To the reader: each result here is what a machine-learned model estimates the named functional would give, not a calculation or measurement. Some random noise has been added.

Within the surrogate HSE06 approximation, the pairwise binding energy for a pair of adjacent defects in anatase TiO2 comprising the F_O substitutional defect and an extra Pt atom between lattice sites (remark: all defects neutral) takes the value -0.13 eV.
Next is substitutional Zn at the interface that Si(111) forms with IrGe (remark: an idealized interface), where surrogate r2SCAN puts the segregation energy (final minus initial energy as the dopant leaves the semiconductor interior for the best interface site) at -1.1 eV.
For Mo at a site normally held by Si and a substitutional Ba atom on neighbouring sites in silicon, the defect binding energy (pair and separate parts all uncharged, positive means bound) at the surrogate HSE06 level of theory is about 2.84 eV.
What does surrogate r2SCAN give for the minimum segregation energy (interface minus semiconductor interior, at the most favourable site) of one Cu atom in an interstitial position at the buried interface of RhSi-covered SiGe(001) (remark: an idealized interface)? about -1.70 eV.
The complex binding energy (sum of the two neutral formation energies minus that of the neutral pair) for interstitial Mo adjacent to a single O interstitial in Ge (Fd-3m), according to surrogate HSE06, is about 0.73 eV.
According to surrogate HSE06, the defect-defect binding energy for the defect formed when a vacant O site captures an extra Mo atom between lattice sites in HfSiO4 (remark: all defects neutral) equals 3.4 eV.
When the first-neighbour pair formed by Zn at an interstitial site and the Cd_Ge substitutional defect in SiGe, ordered as zinc blende (the real alloy is random) is treated with surrogate HSE06, the pair dissociation energy (energy needed to split the neutral pair into isolated neutral defects) is about 1.69 eV.
As for Cu(001) on TaB(111) (CrB structure) with S at a coverage of 1/4 ML trapped beneath the film (remark: not checked against measurements), the relaxed separation work (lower of the values for leaving the impurity on the film or on the substrate) with surrogate r2SCAN comes out at about 1.2 J/m².
